Predictions of a model fitted to DFT (not calculations)

formula; space group; theory; result
NiFe3Ge2O6; C2/m, No. 12; ML-r2SCAN meta-GGA; net spin moment 0.001 Bohr magnetons per atom
Ba5SiO4Cl6; C2/c, No. 15; ML-r2SCAN+rVV10; splitting between the lowest and second-lowest conduction bands 0.25 eV
Rb3La2AcS6; I-4m2, No. 119; ML-HSE06 hybrid DFT; estimated E_g^dir (with SOC) 3.49 eV
CaThAs2S8; P4_2/mbc, No. 135; ML-r2SCAN+rVV10; vibrational Helmholtz energy A_vib at 100 K 35.6 meV per atom